formula; functional; remark; E-modulus [GPa]
H69C31 glass (1.821 g/cm3); ML-r2SCAN+rVV10; a learned potential made the glass; 93
B2O3–Al2O3 glass (79 mol% B2O3, 21 mol% Al2O3); ML-r2SCAN+rVV10; a learned potential made the glass; 42
(TeO2)0.731(Ta2O5)0.143(TiO2)0.126 glass; ML-r2SCAN+rVV10; a learned potential made the glass; 60
amorphous W50La23Hf16Nb11 oxide; ML-r2SCAN+rVV10; a learned potential made the glass; 51
Mg55C12N33 glass (at.%, 3.114 g/cm3); ML-r2SCAN+rVV10; a learned potential made the glass; 194
Si0.55Al0.45O1.645N0.087 glass; ML-r2SCAN+rVV10; a learned potential made the glass; 98
amorphous As55Ge17Te28; ML-r2SCAN+rVV10; a learned potential made the glass; 26
Ni55B37P8 glass (at.%); ML-DFT (r2SCAN); "a learned potential made the glass; the modulus is about 15% above a fully relaxed glass's"; 166
(SiO2)0.597(WO3)0.298(Y2O3)0.105 glass; ML-r2SCAN+rVV10; a learned potential made the glass; 53
W10B15C75 glass (at.%); ML-DFT (r2SCAN); "a learned potential made the glass; the modulus is about 15% above a fully relaxed glass's"; 220
(ZrO2)0.7(WO3)0.3 glass; ML-r2SCAN+rVV10; a learned potential made the glass; 94
Ge37Sb19Te9Se35 glass (at.%); ML-r2SCAN+rVV10; a learned potential made the glass; 29
(ZnO)0.671(Ga2O3)0.242(HfO2)0.087 glass; ML-r2SCAN+rVV10; a learned potential made the glass; 101
amorphous La61Zr22Ni17 oxide; ML-r2SCAN+rVV10; a learned potential made the glass; 91
glassy Fe74Nb26 (at.%); ML-DFT (r2SCAN); "a learned potential made the glass; the modulus is about 15% above a fully relaxed glass's"; 138
Ge35As32Te20Se13 glass (at.%); ML-r2SCAN+rVV10; a learned potential made the glass; 31
glassy Co69Fe16B15 (at.%); ML-DFT (r2SCAN); "a learned potential made the glass; the modulus is about 15% above a fully relaxed glass's"; 169
Sb72Te9Se19 glass (at.%); ML-r2SCAN+rVV10; a learned potential made the glass; 27
glassy Co89Ta9Si2 (at.%); ML-DFT (r2SCAN); "a learned potential made the glass; the modulus is about 15% above a fully relaxed glass's"; 166
La0.46Hf0.45Si0.09O0.708N0.708 glass; ML-r2SCAN+rVV10; a learned potential made the glass; 104
W0.81Sc0.19O0.472N1.495 glass; ML-r2SCAN+rVV10; a learned potential made the glass; 131
(SiO2)0.49(HfO2)0.31(CaO)0.2 glass; ML-r2SCAN+rVV10; a learned potential made the glass; 85
In28Sb17Se55 glass (at.%); ML-r2SCAN+rVV10; a learned potential made the glass; 29
Ta38Si38N4H20 glass (at.%, 1.614 g/cm3); ML-r2SCAN+rVV10; a learned potential made the glass; 107
glassy Fe68Ta20Y12 (at.%); ML-DFT (r2SCAN); "a learned potential made the glass; the modulus is about 15% above a fully relaxed glass's"; 109
C48Si38N14 glass (2.042 g/cm3); ML-r2SCAN+rVV10; a learned potential made the glass; 138
amorphous Nb94Al6 oxide; ML-r2SCAN+rVV10; a learned potential made the glass; 64
amorphous Cd52Pd16Si23O9 at 3.035 g/cm³; ML-r2SCAN+rVV10; a learned potential made the glass; 115
(SiO2)0.83(BaO)0.12(GeO2)0.05 glass; ML-r2SCAN+rVV10; a learned potential made the glass; 58
amorphous Sn46Zn34W20 oxide; ML-r2SCAN+rVV10; a learned potential made the glass; 95
amorphous Si37Ge20Se39Te4; ML-r2SCAN+rVV10; a learned potential made the glass; 39
glassy Al75W9Si3B13 (at.%, 3.049 g/cm3); ML-r2SCAN+rVV10; a learned potential made the glass; 191